Estimates for ideal, clean interfaces

Q: What does ML-r²SCAN+rVV10 give for Ti$_{5}$Si$_{3}$ (0001) (P6$_{3}$/mcm) on RbTbSe$_{2}$ (0001) (R-3m) (remark: this method failed a lab check: work of separation)?
A: The work of separation W$_{sep}$ is 0.52 J/m^2.

Q: What does ML-r²SCAN+rVV10 give for Pb$_{2}$ZrTiO$_{6}$ (100) (I4mm) [perovskite (110)] on LaOF (100) (P4/nmm)?
A: The work of separation W$_{sep}$ is 1.43 J/m^2.

Q: What does ML-r²SCAN+rVV10 give for SrMg (100) (Pm-3m) on Ni$_{3}$Se$_{2}$ (10-11) (R32)?
A: The work of separation W$_{sep}$ is 2.07 J/m^2.

Task: estimate the ML-r²SCAN+rVV10 result for Co$_{2}$Si (001) (Pnma) on Ba$_{3}$P$_{4}$ (010) (Fdd2) (remark: this method failed a lab check: work of separation).
Answer: work of separation W$_{sep}$ 1.58 J/m^2